These calculated values have been blurred a little, so none is exact.

Next is antimony occupying Ge or Si lattice sites at the interface of germanium on (111)-oriented silicon (1.95×10¹⁴ per cm²), where approximate r2SCAN puts the E_seg (from bulk Si) at 0.03 eV.
Note that the approximate r2SCAN E(solute at interface) − E(solute in bulk In0.25Ga0.75N) for Fe substituting for Ga or In at the In0.25Ga0.75N/GaN(0001) interface (2.85×10¹⁴ per cm²) (remark: a nearly equal site gives another shift) is 0.10 eV.
For the E(solute at interface) − E(solute in bulk Si0.75Ge0.25) of Si0.75Ge0.25 on (110) Si with Ga substitution for either Ge or Si at the interface (0.6×10¹⁴ per cm²) (remark: the alloy is an ordered stand-in), approximate r2SCAN yields about 0.07 eV.
In this work, the E_seg (from bulk Si) for Br as an interstitial at the interface of Ge on Si(001) (0.84×10¹⁴ per cm²) at the approximate r2SCAN level is about -0.4 eV.
The approximate HSE06 data give the E(solute at interface) − E(solute in bulk Al0.5Ga0.5As) for S replacing As at the interface between Al0.5Ga0.5As and the GaAs(001) substrate (1.56×10¹⁴ per cm²) as about 0.1 eV.
Approximate r2SCAN | interstitial Li at the Si0.75Ge0.25/Si(001) interface (1.69×10¹⁴ per cm²) (remark: the alloy is an ordered stand-in) | E(solute at interface) − E(solute in bulk Si0.75Ge0.25) | 0.07 eV
Within approximate r2SCAN, the E(solute at interface) − E(solute in bulk Al0.25Ga0.75As) for Cu as an interstitial at the interface of Al0.25Ga0.75As on GaAs(001) (1.56×10¹⁴ per cm²) comes to -0.02 eV.
Note on thallium occupying Ge or Si lattice sites at the interface of germanium on (110)-oriented silicon (1.59×10¹⁴ per cm²): E_seg (from bulk Si) with approximate HSE06 is -0.4 eV.
System: H_i at the AlN/GaN(0001) heterointerface (2.85×10¹⁴ per cm²); functional: approximate r2SCAN; E(solute at interface) − E(solute in bulk GaN): about 0.01 eV.
